Ag₂BGaO₄ (Cmc2₁), Er replacing Ag by ML-DD-RSH-CAM (remark: further charges may be stable; 4f levels left out) → transition level above valence band (+1/0) 2.99 eV
Ag₂STe₃ZnZr (Cm), La replacing Ag by ML-r2SCAN+rVV10 with HSE06 band edges (remark: further charges may be stable) → transition level above valence band (+1/0) 0.95 eV
Al5MoO9 (P-3), O vacancy by ML-DD-RSH-CAM (remark: further charges may be stable) → transition level above valence band (+1/0) 2.99 eV
Ga₂HgTe₄ (I4̄), Mg replacing Ga by ML-HSE06 (remark: further charges may be stable) → transition level above valence band (+1/0) 0.02 eV
Au₂K₂S₄Sn (P1̄), Ni replacing Sn by ML-r2SCAN+rVV10 with HSE06 band edges (remark: further charges may be stable) → transition level above valence band (+1/0) 0.33 eV
AlO₄V (Cmcm), O vacancy by ML-r2SCAN with HSE06 band edges (remark: further charges may be stable) → transition level above valence band (+1/0) 3.55 eV
K₆S₂Se (Immm), F replacing Se by ML-r2SCAN with HSE06 band edges (remark: further charges may be stable) → transition level above valence band (+1/0) 2.32 eV
ordered Mg₀.₈Zn₀.₂O (C2/m), F replacing O by ML-r2SCAN with HSE06 band edges (remark: further charges may be stable) → transition level above valence band (+1/0) 5.29 eV
BaO₃Sn (Pm3̄m), K replacing Ba by ML-DD-RSH-CAM (remark: further charges may be stable) → transition level above valence band (+1/0) 0.72 eV
CsBaAsSe4 (P21/m), Se vacancy by ML-r2SCAN with HSE06 band edges (remark: further charges may be stable) → transition level above valence band (+1/0) 0.35 eV
S₂Sn (R3̄m), As replacing Sn by ML-HSE06 (remark: further charges may be stable) → transition level above valence band (+1/0) 1.28 eV
As₁₀Mg₄Sn₅Zn₆ (Imm2), Zn-on-As antisite by ML-DD-RSH-CAM (remark: further charges may be stable) → transition level above valence band (+1/0) 0.26 eV
AlS₆Y₃ (P1̄), Ti replacing Y by ML-r2SCAN with HSE06 band edges (remark: further charges may be stable) → transition level above valence band (+1/0) 1.58 eV
Bi₄O₁₁Ta₂ (P1̄), Fe replacing Ta by ML-r2SCAN with HSE06 band edges (remark: further charges may be stable) → transition level above valence band (+1/0) 0.56 eV
O₂Sr (I4/mmm), F replacing O by ML-HSE06 (remark: further charges may be stable) → transition level above valence band (+1/0) 0.97 eV
Fe₂O₃ (Fdd2), Fe vacancy by ML-r2SCAN with HSE06 band edges (remark: further charges may be stable) → transition level above valence band (+1/0) 1.03 eV
As₃GaGeZn (P222₁), As vacancy by ML-DD-RSH-CAM (remark: further charges may be stable) → transition level above valence band (+1/0) 0.33 eV
Al₂CS (P4̄m2), Cr replacing Al by ML-r2SCAN with HSE06 band edges (remark: further charges may be stable) → transition level above valence band (+1/0) 0.87 eV
Hf₃O₈Si (I4̄2m), Ti replacing Hf by ML-HSE06 (remark: further charges may be stable) → transition level above valence band (+1/0) 0.74 eV
GePtSe (Pca2₁), interstitial Li by ML-HSE06 (remark: further charges may be stable) → transition level above valence band (+1/0) 0.88 eV
HfGeO4 (Cmmm), Ge vacancy by ML-r2SCAN with HSE06 band edges (remark: further charges may be stable) → transition level above valence band (+1/0) 0.88 eV
CuGaHg₂S₄ (I4̄), interstitial H by ML-HSE06 (remark: further charges may be stable) → transition level above valence band (+1/0) 0.96 eV
AlSiO3 (P-31m), Cl on O's site by ML-HSE06 (remark: further charges may be stable) → transition level above valence band (+1/0) 4.58 eV
ScGaO3 (R-3), F on O's site by ML-HSE06 (remark: further charges may be stable) → transition level above valence band (+1/0) 5.49 eV
NaSeTl (Pnma), Na self-interstitial by ML-r2SCAN+rVV10 with HSE06 band edges (remark: further charges may be stable) → transition level above valence band (+1/0) 1.53 eV
O₂Se (P2₁2₁2₁), F replacing O by ML-HSE06 (remark: further charges may be stable) → transition level above valence band (+1/0) 2.61 eV
Mg₂Sc₁₆Se₃Te₂₃ (C2), F replacing Se by ML-DD-RSH-CAM (remark: further charges may be stable) → transition level above valence band (+1/0) 1.09 eV
B₉MgN (R3̄m), S replacing N by ML-r2SCAN with HSE06 band edges (remark: further charges may be stable) → transition level above valence band (+1/0) 2.37 eV
InS₃Sb (Pnma), Nb replacing In by ML-r2SCAN+rVV10 with HSE06 band edges (remark: further charges may be stable) → transition level above valence band (+1/0) 1.29 eV
GeMnTe₂ (I4̄2d), Te-on-Ge antisite by ML-r2SCAN+rVV10 with HSE06 band edges (remark: further charges may be stable) → transition level above valence band (+1/0) 0.24 eV
Ca₂Se₃Sr (P3̄m1), F replacing Se by ML-r2SCAN+rVV10 with HSE06 band edges (remark: further charges may be stable) → transition level above valence band (+1/0) 2.91 eV
Ag₂HfSe₄Zn (I4̄), Zn-on-Ag antisite by ML-r2SCAN with HSE06 band edges (remark: further charges may be stable) → transition level above valence band (+1/0) 2.05 eV